{"compound": "KNaPdF6", "space_group": "P312, trigonal", "method": "ML-DFT (r2SCAN)", "electron DOS effective mass [m0]": 22.4}
{"compound": "TaGeO4", "space_group": "C2/m, monoclinic", "method": "ML-DFT (r2SCAN)", "electron DOS effective mass [m0]": 4.1}
{"compound": "Rb2Ca2OsO6", "space_group": "P41, tetragonal", "method": "ML-DFT (r2SCAN)", "electron DOS effective mass [m0]": 12.1}
{"compound": "Ca3Ge6O9N4", "space_group": "P63/m, hexagonal", "method": "ML-DFT (r2SCAN)", "electron DOS effective mass [m0]": 0.37}
{"compound": "NaLaCoWO6", "space_group": "P21, monoclinic", "method": "ML-r2SCAN+U", "electron DOS effective mass [m0]": 8.1}
{"compound": "Rb2NaLuBr6", "space_group": "Fm-3m, cubic", "method": "ML-r2SCAN+rVV10", "electron DOS effective mass [m0]": 1.30}
{"compound": "Na3Sr3Mn2Cr3I22", "space_group": "P-1, triclinic", "method": "ML-r2SCAN+U+rVV10", "electron DOS effective mass [m0]": 4.1}
{"compound": "NaFeP2Se7", "space_group": "P21/c, monoclinic", "method": "ML-r2SCAN+U", "electron DOS effective mass [m0]": 10.1}